The following values are all machine-learning estimates of the named functional's results, rather than calculations or measurements. Some random noise has been added.

Estimated relaxed work of adhesion for Os(0001) in contact with ReB2(11-20) across an interface containing a sheet density of 1.1e15 boron atoms per cm² (remark: this method has passed no lab check, and failed one on pairs that react) (surrogate r2SCAN+rVV10): 5.1 J/m2.
Note on the titanium–hafnium complex (Ti_Si–Hf_Si) in Si-I: pair binding energy for neutral defects (energy released on pairing) with surrogate DFT-HSE06 is about 2.3 eV.
Using surrogate DFT-HSE06, we find that the binding energy (neutral defects, positive if bound) for the lithium-chromium pair (Li<sub>i</sub>–Cr<sub>C</sub>) in diamond (carbon) is about 3.00 eV.
For the work of separation of Pd(111) on Ti-terminated TiB2(0001) with manganese at an areal density of 7.2 nm^-2 trapped beneath the film (remark: not checked against measurements), surrogate DFT-r2SCAN yields about 4.71 J/m2.
